Machine-learning estimates, not calculations

estimated r2SCAN+rVV10 gives Ta5B6(111) (Cmmm) deposited on niobium diselenide (0001) (P63/mmc) a work of separation of 1.65 J m-2.

estimated r2SCAN+rVV10 gives Ti2AlN(0001) (P63/mmc) deposited on Pd7Se2(001) (P21/c) a work of separation of 4.52 J m-2.